Approximate values from a learned model for known or invented materials (not first-principles results):

| Compound | Space group | Method | Resistivity times mean free path [×10⁻¹⁶ Ω m²] |
|---|---|---|---|
| Al2NiCr2B2 | Cmmm, No. 65 | ML-DFT-r2SCAN | 22 |
| Ag12AmAc3As8 | P-3m1, No. 164 | ML-DFT-r2SCAN | 55 |
| Ga16Sc3La6Ca2 | Pm, No. 6 | ML-DFT-r2SCAN | 37 |
| Ca3Ga2 | C2/c | ML-DFT-r2SCAN | 28 |